compound  symmetry  system  method  remark  result
ScS3 (scandium sulfide)  P-31m  -  ML-rev-vdW-DF2  -  estimated bandgap 0.66 eV
a-Te-Ga-Sb (28 at.% Ga and 21 at.% Sb, balance Te)  -  -  ML-r2SCAN+rVV10  a learned potential made the glass  Young's modulus of elasticity 28.8 GPa
Na2Li2Ga2Se5 (sodium lithium gallium selenide)  C2/c  -  ML-HSE06  -  estimated bandgap 2.96 eV
ZnBeSn2N4 (zinc beryllium tin nitride)  I-4  -  ML-r²SCAN  -  electronic part of the relative permittivity at the r²SCAN level 6.95
CdSiO3  P21/m  -  ML-r²SCAN  -  average electron effective mass 0.41 m₀
V(110) on GaPO4(01−12) (berlinite structure)  -  -  ML-r2SCAN+rVV10 with HSE06 band edges  -  electron Schottky barrier 2.31 eV
In0.0625Al0.875Ga0.0625N/MgZnO (Mg content 25%) interface grown on GaN(0001)  -  -  ML-HSE06 with spin–orbit coupling  this method failed a lab check  conduction band offset E_c(Mg0.25Zn0.75O) − E_c(In0.0625Al0.875Ga0.0625N) -0.95 eV
Ta7WGe16  P222  (311) surface  ML-r²SCAN  -  surface energy 1.35 J/m2
Cs3YB2O6  P-3m1  -  ML-r²SCAN  -  static relative permittivity 9.2
Ba2ThN2 (barium thorium nitride)  R-3m  -  ML-r2SCAN+U  -  shear modulus of elasticity 12.8 GPa
CuCd2GaTe4  I-4  Na on Cd's site  an ML model of the study of a defect (r2SCAN, against HSE06's band edges)  further charges may be stable  defect formation energy at mid-gap under the most favorable growth conditions 0.38 eV
LaAlP2O8  P-1  -  ML-r²SCAN  -  estimated bandgap 5.24 eV
intermetallic Ca3Au6SrIr2  R-3m  -  ML-r²SCAN  -  plasma frequency ω_p 3.09 eV
V2B3 on In2AsP(001)  -  -  ML-r2SCAN with HSE06 band edges  this method failed a lab check  electron Schottky barrier -0.03 eV
NaBi5Ta4O18 (sodium bismuth tantalum oxide)  Cm  -  ML-r²SCAN  -  average electron effective mass 1.03 m₀
VS2Cl2 in bilayer form  -  -  ML-r2SCAN+rVV10  this method failed a lab check  work of separation W_sep 0.223 J/m2
InAsP (P content 62.5%)/AlSb interface grown on GaAs(001)  -  -  ML-HSE06 with spin–orbit coupling  this method failed a lab check  conduction band offset E_c(AlSb) − E_c(InAs0.375P0.625) 0.33 eV
Ca2MgSeS2  Cmcm  -  ML-r²SCAN  -  electronic part of the relative permittivity at the r²SCAN level 4.62
HfSr/a-Al2O3 interface  -  -  ML-r²SCAN  a learned potential made the glass; this method failed a lab check  EWF 3.27 eV
CsHfVO5  Pna21  -  ML-r²SCAN  -  high-frequency dielectric constant ε_∞ 3.61
Sr2Ga2SnTe  P3m1  -  ML-r²SCAN  -  bulk modulus K 41.4 GPa
amorphous P0.7Pr0.3O1.6N0.4 on GaN  -  -  ML-r2SCAN with hybrid band edges  a learned potential made the glass; this method failed a lab check; 4f levels left out  conduction band offset (P0.7Pr0.3O1.6N0.4 relative to GaN) 3.61 eV
Li2Cd5O5 (lithium cadmium oxide)  C2/m  (101) facet  ML-r²SCAN  -  surface energy 0.67 J/m2
HTlBi2(110) surface  P4/mmm  -  ML-r2SCAN+rVV10  -  work function φ 3.88 eV
AgFe14Al4MnLu2(10-1) surface  C2  -  ML-r²SCAN  -  work function φ 3.92 eV
PbTi3O7(001)/SnO2(100)  -  -  ML-r2SCAN+rVV10 with HSE06 band edges  -  valence band offset E_v(PbTi3O7) − E_v(SnO2) 1.50 eV
MgV3S7 (magnesium vanadium sulfide)  Pa-3  neutral v_S, in the sulfur-rich limit  ML-r²SCAN  -  formation enthalpy 1.31 eV
SrCaThN2 (strontium calcium thorium nitride)  R-3m  -  ML-HSE06  -  estimated bandgap 0.00 eV
BaSrIr2Si2 (barium strontium iridium silicide)  P4mm  (001) facet  ML-r2SCAN+rVV10  -  work function φ 2.52 eV
Sr3YIr8  P-4m2  -  ML-r²SCAN  -  estimated bandgap 0.00 eV
Ca3Al2O6 (calcium aluminum oxide)  I4/mmm  -  ML-r²SCAN  without LO-TO splitting  highest phonon wavenumber at q = 0 (without LO–TO splitting) 790 cm-1
Cs2Mg7Hg4Te12  Cmmm  -  ML-r²SCAN  -  electronic part of the relative permittivity at the r²SCAN level 6.25